Q: What does ML-r²SCAN+D3 give for amorphous Ge36Si18Se46 (remark: a learned potential made the glass)?
A: The formation energy E_f is -0.12 eV atom⁻¹.